Estimates, from a fitted model

Columns: ML-estimated band gap energy [eV]; ML-estimated thermal conductivity [W/(m K)]; ML-estimated energy of formation [eV/at.]; ML-estimated elastic modulus [GPa]; ML-estimated T_m [K]
Ga0.9Mn0.1S (gallium manganese sulfide), 2.54 3.01 -1.0 65 1300
Cd0.16Sb0.84Al0.45Te0.55, 1.04 1.27 -0.31 49 1000
SbSO3F, 4.38 1.57 -1.5 28 540
Ba2Cd3O6S2Zn3, 2.67 1.90 -1.8 90 1500
RbSn2Cl5, 3.95 0.57 -1.4 22 570
FeAgPSe3, 1.40 0.95 -0.26 41 940
Tb0.15Gd0.85ScS3 (terbium gadolinium scandium sulfide), 2.00 1.26 -2.3 100 1700
LuNbPb2O6 [Fm-3m], 3.04 1.39 -2.5 140 1700
BrNO, 2.93 2.28 0.08 14 260
Cs2AgSb(OBr2)2, 2.46 0.386 -1.4 18 740
Al2GePbSe6, 2.03 0.71 -0.71 43 1100
K16MgGe2Te13, 1.76 0.69 -1.1 18 970
ordered CuTe0.5S1.5, 1.32 1.80 -0.19 58 830
Sr2ErNbO6, 3.89 2.41 -3.4 190 2700
Cs2Cd0.35Hg5.65S7 (cesium cadmium mercury sulfide), 1.66 0.467 -0.55 35 970
CsV0.6P0.4PbO4, 3.10 0.81 -2.2 40 1100
KLaHgTe3 (potassium lanthanum mercury telluride), 1.76 0.61 -1.1 30 1100
Tl2ZrSe3 (thallium zirconium selenide), 0.77 0.62 -1.0 40 1200
NaNb2PO10, 3.32 1.74 -2.5 90 1200
Cs2AgBi(ClBr2)2, 2.41 0.345 -1.3 24 800
TbTiNbO6 (terbium titanium niobium oxide) [Pnma], 3.42 1.97 -3.4 180 2000
Tl2SI6 [P21/c], 1.65 0.50 -0.25 18 570
Cu8SnS6 (copper tin sulfide), 1.24 0.96 -0.31 67 1200
C4H6Se4Tc [C2/m], 1.87 2.11 0.09 16 510